# Neural-network predictions for possibly hypothetical materials (not calculations)

Q: What does ML-r2SCAN+rVV10 give for the SrF2(111)–Tl(0001) interface (remark: this method failed a lab check)?
A: The interface separation energy is 0.31 J/m^2.